Estimated by a model fitted to DFT

estimated DFT-HSE06 run on HfZrO4 in Pc, Be on Hf's site next to interstitial Na, an ordered alloy (remark: shallow levels aren't counted) finished: (1+/2+) charge transition level above the VBM = 0.64 eV